Formula	Symmetry	Theory	Result
Ra2PbTiO6	Amm2	ML-DFT (r2SCAN)	elastic constant (C66) 71.0 GPa
TeMoMnO4	P4322, #95	ML-r²SCAN+U	largest atomic moment 4.1 μB